These calculated values have been blurred a little, so none is exact

A single Zr atom replacing Hf and a single Zr atom replacing Hf side by side in ferroelectric orthorhombic HfO2 was studied in approximate HSE06, where its binding energy (positive if they attract) (Fermi level at mid-gap) equals -0.15 eV.